Estimates, from a fitted model

For each compound: ML-estimated modulus of compression [GPa]; ML-estimated rigidity modulus [GPa]
MnAg2Te3S3 37 13.9
Ge0.7In0.3 57 23.9
ZnS0.96O0.04 79 32.9
Ta0.2Mo0.8 [Im-3m] 250 120
Pr0.75Nd0.25P 80 49.5
Si2C 170 133
BaCa(RuO3)2 160 62
LaB2Ir2C [I4/mmm] 220 78
MgP2 51 24.9
Ba8Cd3Ag4S13 46 22.8
Pd0.8Au0.2 190 47.0
La2PbCoO6 140 52
Te3Sn 27 12.7
MnSbPO5 58 32.4
BaGaO3 90 36.5
KFe2P2 49 34.7